Q: What does ML-r²SCAN give for Rh2AgAu (P42/mmc)?
A: The resistivity–mean free path product along the best axis is 7.9 ×10⁻¹⁶ Ω m².